Compound; Space group; System; Method; Remark; Result
MgCu2SiSe3S; Cm, No. 8; substitutional lithium impurity at the magnesium site, growth conditions most conducive to defect formation; ML-r2SCAN with HSE06 band edges; further charges may be stable; E_form (EF at midgap) -0.32 eV
Ca3BN3; P4/mmm, No. 123; substitutional scandium impurity at the calcium site, growth conditions most conducive to defect formation; ML-r2SCAN with HSE06 band edges; further charges may be stable; E_form (EF at midgap) 0.06 eV
CuSCN (copper(I) thiocyanate); R3m, No. 160; fluorine at an interstitial site; an ML model of the study of a defect (r2SCAN, against HSE06's band edges, with one trapped carrier's self-interaction removed); further charges may be stable; defect formation energy (DFE) with EF at the center of the band gap, under defect-favoring growth conditions 0.41 eV
In6S7; P21/m; F on S's site, in the growth that favours it most; ML-r2SCAN with HSE06 band edges; further charges may be stable; E_form (EF at midgap) 0.58 eV